Rough figures, taken from calculations and perturbed at random.

System: In in place of Al or Ga at the interface of Al0.25Ga0.75N on GaN(0001) (2.85×10¹⁴ per cm²); functional: approximate HSE06; segregation energy from bulk Al0.25Ga0.75N: about 0.07 eV.
The rigid work of separation for RuZr/Al2O3 (remark: a learned potential made the glass), according to approximate r2SCAN, is 2.51 J m⁻².
In the case of the Sn-doped a-Ti0.50Si0.50/Si contact (sample 17, dopant on Si site 1 in plane 3, with 4 Si neighbors), the segregation energy relative to the bulk from approximate r2SCAN (VASP, unrelaxed, k points: 4, spin orbit: False) is about 0.07 eV.
Method: approximate r2SCAN; property: charge-state transition level (0/1-) referenced to the VBM; structure: the complex formed by an interstitial fluorine atom and zirconium incorporated on the hafnium sublattice (F_i–Zr_Hf) in baddeleyite-type HfO2 (remark: the host may rearrange around Zr_Hf–F_i(0); Zr_Hf–F_i can rearrange into a lower defect); value: 0.58 eV.
In approximate r2SCAN+rVV10 with HSE06 band edges, the valence-band edge of GeH above that of Bi2Te3 associated with 1L-Bi2Te3/1L-GeH (remark: this method failed a lab check: barrier for holes) is about 0.4 eV.
The entry for the complex formed by nitrogen incorporated on the oxygen sublattice and fluorine incorporated on the oxygen sublattice (N_O–F_O) in hexagonal La2O3 (P-3m1) (remark: the host may rearrange around F_O–N_O(+6); F_O–N_O(+6) may not be converged; the host may rearrange around N_O(+5); N_O(+5) may not be converged) records the approximate PBE0 pairing energy (isolated defects minus complex) for (F_O–N_O)^6+ formed from F_O^1+ + N_O^5+ as about -0.7 eV.
Question: For Te on Sb's site next to a vacancy of Ga in zinc-blende GaSb (F-43m), what is the pairing energy (isolated defects minus complex) for (Te_Sb–V_Ga)^2- formed from Te_Sb^1+ + V_Ga^3- in approximate HSE06? Answer: 0.88 eV.
This section concerns the Ga(010)/LiTaO3(11−20) (lithium niobate structure) interface (remark: this method failed a lab check: a work of adhesion's change between two substrates), whose interfacial cleavage energy in approximate r2SCAN+rVV10 is 0.6 J m⁻².
The approximate r2SCAN+rVV10 with HSE06 band edges functional places the conduction-band edge of CaS above that of MgF2 for Fm-3m CaS(100) on P42/mnm MgF2(100) at about -1.2 eV.
